Surrogate-model predictions

formula & method & remark & result \\
\hline
rutile IrO$_{2}$(101) on an oP$_{10}$-CrB$_{4}$(100) substrate & surrogate r2SCAN+rVV10 & - & work per unit area to separate the interface into two free surfaces 3.69 J/m² \\
cubic KCl(110) on a palmierite-type Sr$_{3}$V$_{2}$O$_{8}$(01-12) substrate & surrogate r2SCAN+rVV10 & - & work per unit area to separate the interface into two free surfaces 0.46 J/m² \\
cubic YPt$_{3}$(110) on a β-ThCl$_{4}$(101) substrate & surrogate r2SCAN+rVV10 & this method failed a lab check: work of separation & work per unit area to separate the interface into two free surfaces 1.1 J/m² \\
P63/mmc Mg(10-10) on Pnma PtSi(101) & surrogate r2SCAN+rVV10 & - & work per unit area to separate the interface into two free surfaces 2.61 J/m² \\
cubic InP(110) on a rhombohedral NaHF$_{2}$(01-12) substrate & surrogate r2SCAN+rVV10 & - & work per unit area to separate the interface into two free surfaces 0.35 J/m² \\
pyrite-type PdSb$_{2}$(111) on a trigonal HfS$_{2}$(0001) substrate & surrogate r2SCAN+rVV10 & this method failed a lab check: work of separation & work per unit area to separate the interface into two free surfaces 0.82 J/m² \\
hexagonal Zn(0001) on a hexagonal SrPd$_{5}$(11-21) substrate & surrogate r2SCAN+rVV10 & - & work per unit area to separate the interface into two free surfaces 2.89 J/m² \\
CsCl-type SmRh(110) on a cubic Li$_{2}$Se(110) substrate & surrogate r2SCAN+rVV10 & this method failed a lab check: work of separation & work per unit area to separate the interface into two free surfaces 1.02 J/m² \\
zinc-blende BeTe(110) on a cubic TlBr(110) substrate & surrogate r2SCAN+rVV10 & - & work per unit area to separate the interface into two free surfaces 0.51 J/m² \\
C40 TaGe$_{2}$(10-11) on a hexagonal NiSb(10-11) substrate & surrogate r2SCAN+rVV10 & - & work per unit area to separate the interface into two free surfaces 2.37 J/m² \\
Fm-3m LaS(100) on I4/mcm Zr2Si(211) & surrogate r2SCAN+rVV10 & - & work per unit area to separate the interface into two free surfaces 1.59 J/m² \\
cubic ScPd$_{3}$(110) on a cubic RuSi(110) substrate & surrogate r2SCAN+rVV10 & this method failed a lab check: work of separation & work per unit area to separate the interface into two free surfaces 3.8 J/m² \\
Fm-3m Co2MnGa(110) on P31c Si3N4(10-10) & surrogate r2SCAN+rVV10 & this method failed a lab check: work of separation & work per unit area to separate the interface into two free surfaces 2.63 J/m² \\
P63/mmc PtSn(10-10) on R-3m RbTmS2(0001) & surrogate r2SCAN+rVV10 & this method failed a lab check: work of separation & work per unit area to separate the interface into two free surfaces 0.41 J/m² \\
rhombohedral Ti$_{8}$C$_{5}$(01-12) on a pyrite-type PtAs$_{2}$(100) substrate & surrogate r2SCAN+rVV10 & this method failed a lab check: work of separation & work per unit area to separate the interface into two free surfaces 2.56 J/m² \\
rhombohedral RbLuSe$_{2}$(10-14) on a hexagonal CuAlO$_{2}$(11-20) substrate & surrogate r2SCAN+rVV10 & - & work per unit area to separate the interface into two free surfaces 0.72 J/m² \\
orthorhombic MoP$_{2}$(010) on a body-centered tetragonal In(001) substrate & surrogate r2SCAN+rVV10 & - & work per unit area to separate the interface into two free surfaces 1.37 J/m² \\
trigonal Sc$_{2}$C(0001) on an orthorhombic CaZrO$_{3}$(001) substrate & surrogate r2SCAN+rVV10 & this method failed a lab check: work of separation & work per unit area to separate the interface into two free surfaces 2.1 J/m² \\
CuPd(110) on Pb-ended PbTiO3(100) (tetragonal perovskite structure) & surrogate r2SCAN+rVV10 & this method failed a lab check: a work of adhesion's change between two substrates & reversible work per unit area to separate the interface into two free surfaces 1.15 J/m² \\
P42/mnm RuO2(110) on Cmcm CaAg(010) & surrogate r2SCAN+rVV10 & - & work per unit area to separate the interface into two free surfaces 2.98 J/m² \\
rhombohedral Bi(0001) on an orthorhombic CrB(111) substrate & surrogate r2SCAN+rVV10 & - & work per unit area to separate the interface into two free surfaces 1.22 J/m² \\
cubic TbHg(100) on an orthorhombic Ir$_{3}$Si$_{4}$(100) substrate & surrogate r2SCAN+rVV10 & - & work per unit area to separate the interface into two free surfaces 3.55 J/m² \\
monoclinic Pd$_{7}$Se$_{2}$(10-1) on a layered antiperovskite Na$_{4}$OI$_{2}$(001) substrate & surrogate r2SCAN+rVV10 & this method failed a lab check: work of separation & work per unit area to separate the interface into two free surfaces 0.55 J/m² \\
P63/mmc BN(0001) on P-3m1 Nd2O3(0001) & surrogate r2SCAN+rVV10 & - & work per unit area to separate the interface into two free surfaces 0.27 J/m² \\